Machine-learning estimates, not calculations

Formula  Functional  Work of separation [J/m²]
orthorhombic Ba2ZnBi2(010) on a hexagonal CdS(11-20) substrate  ML-predicted r2SCAN+rVV10  0.92
R-3m LiPb(10-11) on Fm-3m Ir(111)  ML-predicted r2SCAN+rVV10  2.82